Estimates for ideal, clean interfaces

Ce(001) on SrO(110) (rock salt structure) | ML-estimated r²SCAN+rVV10 (remark: this method failed a lab check: a work of adhesion's change between two substrates) | interfacial cleavage energy: 1.8 J m-2
RbCl (100) (Fm-3m)/MgF2 (100) (P4_2/mnm) interface | ML-estimated r²SCAN+rVV10 | work of separation (WoS): 0.4 J m-2
B (01-12) (R-3m)/Ga3PO7 (11-20) (R3m) interface | ML-estimated r²SCAN+rVV10 | work of separation (WoS): 3.7 J m-2
film of Pb (111) on BeAl2O4 (100) (olivine structure) | ML-estimated r²SCAN+rVV10 (remark: this method failed a lab check: a work of adhesion's change between two substrates) | interfacial cleavage energy: 0.8 J m-2
Fm-3m TiN(100) on Pm-3m K3OI(100) | ML-estimated r²SCAN+rVV10 (remark: this method failed a lab check: work of separation) | work of separation (WoS): 1 J m-2
ZnAl2Te4 (100) (I-4)/GeTe (100) (Fm-3m) interface | ML-estimated r²SCAN+rVV10 | work of separation (WoS): 0.2 J m-2
NaNO3 (0001) (R-3c)/MgBr2 (0001) (P-3m1) interface | ML-estimated r²SCAN+rVV10 | work of separation (WoS): 0.2 J m-2
MgAg (110) (Pm-3m)/WTe2 (001) (Pmn2_1) interface | ML-estimated r²SCAN+rVV10 | work of separation (WoS): 0.7 J m-2